Machine-learning estimates, not calculations

As on Hf's site next to In on Hf's site in monoclinic HfO2 (P21/c) was studied in ML-HSE06 (remark: shallow levels aren't counted), where its location of ε(+1/0) above the valence band edge equals 0.5 eV.